Task: estimate the ML-r2SCAN meta-GGA result for Pt<sub>2</sub>NbAl<sub>3</sub> (010) (space group Cmmm).
Answer: surface energy 1.77 J/m²

Q: What does ML-r2SCAN meta-GGA give for BaPr<sub>2</sub>CdS<sub>5</sub> (space group I4/mcm)?
A: The hole effective mass is 0.87 m_e.